Surrogate-model predictions

| Compound | Space group | Case | Functional | Remark | Result |
|---|---|---|---|---|---|
| quartz (SiO2) | P3221 | Ag_Si-P_O complex | ML-HSE06 | - | binding energy (positive if they attract) (Ag_Si(-1) + P_O(+1) → Ag_Si–P_O(0)) 5.59 eV |
| α-Al2O3 | - | P in place of one Al atom paired with interstitial Fe | ML-estimated HSE06 | shallow levels aren't counted | 0/-1 level, VBM-referenced 5.84 eV |
| monoclinic HfO2 | - | diffusing Ba interstitials [+2] | estimated r2SCAN | - | energy barrier for diffusion (excluding formation) 2.19 eV |
| zinc-blende InP | F-43m | tin at an indium site next to tellurium in place of one phosphorus atom | estimated HSE06 | - | binding energy (positive if they attract) (Sn_In(+1) + Te_P(+1) + 2 e⁻ → Sn_In–Te_P(0)) -0.42 eV |
| β-Ga2O3 | - | In_Ga-C_i pair | ML-predicted HSE06 | - | binding energy (positive if they attract) (In_Ga(0) + C_i(+2) → In_Ga–C_i(+2)) -0.04 eV |
| monoclinic ZrO2 | - | complex of a Ga_Zr substitution and an In atom occupying a Zr site | ML-estimated HSE06 | - | binding energy (positive if they attract) (Ga_Zr(+1) + In_Zr(0) → Ga_Zr–In_Zr(+1)) 1.3 eV |
| hexagonal La2O3 | P-3m1 | Sn on La's site next to Zn on La's site | ML-predicted HSE06 | - | energy released by the reaction Sn_La(-3) + Zn_La(-3) → Sn_La–Zn_La(-6) -0.59 eV |
| cubic BN | - | 1NN complex of the I-on-N substitution with one Sc atom in place of a host B atom | estimated HSE06 | - | binding energy with the Fermi level at the conduction band's bottom 0.84 eV |